# Neural-network predictions for materials that may not exist

cubic Mg₃P₂(110)/orthorhombic LaFeO₃(100) junction; ML-r2SCAN+rVV10 (remark: this method failed a lab check); W_sep 1.69 J m⁻²